The numbers that follow are not calculations or measurements: all are machine-learned estimates of what the specified method would give. Some random noise has been added.

The ML-r2SCAN+rVV10 data give the work of separation (relaxed, with the impurity staying on whichever surface gives the lower energy) for the molybdenum (110)/Ti-terminated titanium diboride (0001) (aluminium diboride structure) interface with C at a dose of 1.2e15 cm^-2 (remark: this method has passed no lab check, and failed one on pairs that react) as 6.9 J/m^2.
Result for the lead (111)/Zr-terminated zirconium tin carbide (0001) (211 MAX structure) interface after the addition of Cl at an areal density of 10.2 nm^-2 (remark: not checked against measurements), ML-DFT-r2SCAN level, relaxed work of separation (cost per unit area of detaching the film, with the impurity on the more favourable face): 0.0 J/m^2.
ML-r2SCAN+rVV10 relaxed separation energy per unit area for the chromium (110)/tantalum carbide (110) (rock salt structure) interface after the addition of an amount of N equivalent to 0.36 ML (remark: this method has passed no lab check, and failed one on pairs that react): 3.11 J/m^2.
Our ML-r2SCAN+rVV10 estimate of the relaxed film-substrate work of separation for the indium (101)/Al-terminated lithium aluminate (101) (γ-LiAlO2 structure) stack with 1.2e15 Cl atoms per square centimetre between the layers (remark: this method failed a lab check: a work of adhesion's change between two substrates) is 1.04 J/m^2.
In ML-r2SCAN+rVV10, the impurity-modified work of separation associated with tungsten (110) on silica (111) (α-cristobalite structure) with 10.5 N atoms per square nanometre between them (remark: this method failed a lab check: a work of adhesion's change between two substrates) is about 0.60 J/m^2.
The entry for the osmium (0001)/ZrO2-terminated barium zirconate (001) (cubic perovskite structure) interface with N at 3/4 monolayer coverage (remark: not checked against measurements) records the ML-DFT-r2SCAN film-substrate work of separation (including relaxation, with the impurity remaining on the surface where it is more stable) as 0.1 J/m^2.
Density functional theory with ML-r2SCAN+rVV10 puts the work of separation for the bismuth (0001)/vanadium carbide (001) (rock salt structure) interface after the addition of H impurities at 3.9e14 cm⁻² (remark: this method has passed no lab check, and failed one on pairs that react) at 0.51 J/m^2.
Q: What is the ML-DFT-r2SCAN work of separation after relaxation for the zinc (0001)-on-yttrium fluoride (010) (β-YF3 structure) interface carrying Si impurities at 1.1e15 cm⁻² (remark: not checked against measurements)? A: 0.1 J/m^2.
The ML-r2SCAN+rVV10 prediction for the relaxed film-substrate work of separation of the molybdenum (110)-on-zirconia (101) (tetragonal zirconia structure) interface carrying 13.2 H atoms per square nanometre (remark: this method failed a lab check: a work of adhesion's change between two substrates) is 0.6 J/m^2.
ML-DFT-r2SCAN interfacial work of separation for palladium (001) on hafnium oxide (-111) (baddeleyite structure) with C at an areal density of 11.5 nm^-2 between them (remark: not checked against measurements): 0.3 J/m^2.
[ML-r2SCAN+rVV10] The film-substrate work of separation (including relaxation, with the impurity remaining on the surface where it is more stable) for the antimony (0001)/B-terminated scandium diboride (11-21) (aluminium diboride structure) junction incorporating 5.7 atoms/nm² of Zr (remark: this method has passed no lab check, and failed one on pairs that react) is 1.88 J/m^2.
Entry for the interface between barium (110) and dinickel silicide (100) (Co2Si structure) containing a sheet density of 1.2e15 F atoms per cm² (remark: this method has passed no lab check, and failed one on pairs that react): ML-r2SCAN+rVV10 relaxed adhesion energy (work per area to split the interface, minimized over which surface keeps the impurity) = about 2.16 J/m^2.
If ML-r2SCAN+rVV10 is used for a layer of gallium (010) on a substrate of silicon carbide (11-20) (4H structure) with an amount of H equivalent to 1.38 ML sandwiched between them (remark: this method failed its lab check), the resulting relaxed interfacial work of separation is about 1.6 J/m^2.
ML-r2SCAN+rVV10 relaxed adhesion energy (work per area to split the interface, minimized over which surface keeps the impurity) for indium (101) bonded to lanthanum gallate (120) (orthorhombic perovskite structure) with 1.4e15 atoms/cm² of F in between (remark: this method failed a lab check: a work of adhesion's change between two substrates): about 1.6 J/m^2.
When Al3Sc (111) deposited over O impurities at 2.9e14 cm⁻² on titanium disilicide (111) (C49 structure) (remark: this method has passed no lab check, and failed one on pairs that react) is treated with ML-r2SCAN+rVV10, the relaxed separation work (lower of the values for leaving the impurity on the film or on the substrate) is 1.6 J/m^2.
Method: ML-r2SCAN+rVV10; property: work of adhesion (energy per area to part the interface into relaxed surfaces, leaving the impurity where the energy is lower); structure: the silver (111)/lanthanum gallate (010) (orthorhombic perovskite structure) interface with 7.7e14 S atoms per square centimetre (remark: this method failed a lab check: a work of adhesion's change between two substrates); value: 1.22 J/m^2.
